# Machine-learning estimates for real and hypothetical materials (not simulated directly)

ML-r²SCAN predicts that Yb2Al3Cd8Ga3O20 (Cm) has an electron effective mass m* of 5.5 m0.
ML-r²SCAN gives NaNb2Si2AgO10 (C2/c) an electron effective mass m* of 1.98 m0.
ML-r²SCAN+rVV10 gives Na3NbO3Se (R3m) an electron effective mass m* of 1.55 m0.
ML-r²SCAN+rVV10 predicts that CaMgS2 (P1) has an electron effective mass m* of 0.53 m0.
ML-r²SCAN predicts that CaCO3 (Pnma) has an electron effective mass m* of 1.34 m0.
ML-r²SCAN+rVV10 predicts that C10H16N2O3S4 (C2/c) has an electron effective mass m* of 5.8 m0.
ML-HSE06 with spin-orbit coupling where it matters, over all directions predicts that cubic CsO3Ta (carriers: electrons) has an electron effective mass m* of 0.42 m0.
ML-r²SCAN+rVV10 gives In3SSe2 (Pnnm) an electron effective mass m* of 0.31 m0.
ML-r²SCAN gives AlAs3AuLi3Zn (C2221) an electron effective mass m* of 0.180 m0.
ML-r²SCAN+rVV10 gives K2Sb2Se6Sn (Ibca) an electron effective mass m* of 0.45 m0.
ML-r²SCAN+U predicts that Ra3Ca2O5 (P1) has an electron effective mass m* of 0.49 m0.
ML-r²SCAN+rVV10 gives KRb3Na2H18C18O21 (P-1) an electron effective mass m* of 11.5 m0.
ML-r²SCAN+rVV10 predicts that Br14CsK3MgPb2Rb4 (R-3c) has an electron effective mass m* of 1.18 m0.
ML-r²SCAN+rVV10 predicts that Cl2Cs3F5Hg2 (I4/mmm) has an electron effective mass m* of 0.53 m0.
ML-r²SCAN predicts that CaCuF6 (C2/m) has an electron effective mass m* of 4.1 m0.
ML-r²SCAN gives BeIn2La2O7 (P-421m) an electron effective mass m* of 0.46 m0.
ML-r²SCAN gives FH3MgRb2 (Immm) an electron effective mass m* of 0.57 m0.
ML-r²SCAN+U predicts that Ag2F6Mg (P2/m) has an electron effective mass m* of 8.7 m0.
ML-r²SCAN+U+rVV10 predicts that AsBr9FeMn (Imma) has an electron effective mass m* of 3.0 m0.
ML-r²SCAN+rVV10 predicts that LiNdS2 (I41/amd) has an electron effective mass m* of 0.44 m0.
ML-r²SCAN+rVV10 predicts that I3Li2Rb (P-4m2) has an electron effective mass m* of 0.36 m0.
ML-r²SCAN gives Cs2Cu3F12Mo (P21/m) an electron effective mass m* of 5.7 m0.
ML-r²SCAN gives N8Na4U3Zn (R-3m) an electron effective mass m* of 5.1 m0.
ML-r²SCAN+rVV10 gives C14H12BNO8 (P2/c) an electron effective mass m* of 6.4 m0.
ML-r²SCAN+rVV10 gives Ra3S8V2 (R-3m) an electron effective mass m* of 2.28 m0.
ML-r²SCAN predicts that As2Fr3O8Sc (P-3m1) has an electron effective mass m* of 0.45 m0.
ML-r²SCAN predicts that Cs2H2SSe (Imm2) has an electron effective mass m* of 0.47 m0.
ML-r²SCAN+rVV10 gives C13H14N6O6 (P-1) an electron effective mass m* of 8.9 m0.
ML-r²SCAN gives CrN4Sr3 (Pnma) an electron effective mass m* of 1.56 m0.
ML-r²SCAN gives NaLa2RuO6 (P21/c) an electron effective mass m* of 5.0 m0.
ML-r²SCAN+rVV10 gives As3BiBr8GaO8Sb3 (P-1) an electron effective mass m* of 1.65 m0.
ML-r²SCAN gives Be2Li2S3Se3Zn2 (C2/m) an electron effective mass m* of 0.45 m0.